1. La2Mg3Pt2 (#12): ML-r²SCAN plasma energy ħω_p 3.4 eV
2. LaSeOC2 (#14): ML-r²SCAN predicted E_gap 2.0 eV
3. Er(NO3)3 (P21/c): ML-HSE (remark: 4f levels left out) predicted E_gap 5.4 eV
4. Pt3In on top of AlGaN2(000-1): ML-r²SCAN interface energy E_int 1.4 J m-2
5. Y(SH)2I (#11): ML-r2SCAN+rVV10 predicted E_gap 2.4 eV
6. BiI3(01-12) contacted by HfSiS(001): ML-r2SCAN+rVV10 with HSE06 band edges (remark: this method failed a lab check) electron barrier height 0.1 eV
7. Sm2BeO4 (#33), missing O atom: ML-r2SCAN with HSE06 band edges (remark: further charges may be stable; 4f levels left out) ε(+/0) − E_v 4.3 eV
8. Ge/AlAs0.5P0.5 on GaAs(001): ML-HSE06 with spin–orbit coupling (remark: this method failed a lab check) VBO (Ge − AlAs0.5P0.5) 1.4 eV